## cubic GaP(110) on a sulvanite-type Cu3VSe4(100) substrate
ML-r²SCAN+rVV10 with HSE06 band edges results
ΔEv (GaP relative to Cu3VSe4): -0.27 eV